Estimated by a model fitted to DFT

[ML-estimated r2SCAN+rVV10] film of BaTiO3(110) [P4mm] on AlGaAs2(100) [P-4m2] [zincblende (110)]: interface separation energy = 1.7 J m⁻²
[ML-estimated r2SCAN+rVV10] Fm-3m Au(111) on Fm-3m Rh2P(110): interface separation energy = 2.4 J m⁻²
[ML-estimated r2SCAN+rVV10] interface between Zn(0001) and TiSi2(010) (C54 structure) (remark: this method has passed no lab check, and failed one on pairs that react): work of interfacial separation per unit area = 2.03 J m⁻²
[ML-estimated r2SCAN+rVV10] film of TaC(100) [Fm-3m] on Ni(100) [Fm-3m]: interface separation energy = 3.13 J m⁻²
[ML-estimated r2SCAN+rVV10] film of Ni3Si(110) [Pm-3m] on CaTi2O4(001) [Cmcm]: interface separation energy = 2.37 J m⁻²
[ML-estimated r2SCAN+rVV10] film of MgTe2(100) [Pa-3] on RuSb2(101) [Pnnm]: interface separation energy = 1.08 J m⁻²
[ML-estimated r2SCAN+rVV10] film of Nb3Au(100) [Pm-3n] on HfO2(001) [P4_2/nmc] (remark: this method failed a lab check: work of separation): interface separation energy = 2.26 J m⁻²
[ML-estimated r2SCAN+rVV10] film of Na(100) [Im-3m] on VTc(100) [Pm-3m]: interface separation energy = 1.35 J m⁻²